# Surrogate-model predictions (not first-principles results)

At the ML-r²SCAN level, orthorhombic Fe6Mn5Mg5 (Amm2) shows a log-log slope of magnetic moment versus volume of 0.6.
According to ML-r²SCAN, orthorhombic In4YTbLa2 (Amm2) has a ratio of bulk modulus to shear modulus of 2.0.
According to ML-r²SCAN, orthorhombic Ta2Si (Pnma) has a spectral width of the hyperbolic regime of 0.00 eV.
At the ML-r²SCAN level, tetragonal BMo3As3S12O15 (P4/mmm) shows a κL,min of 0.62 W m⁻¹ K⁻¹.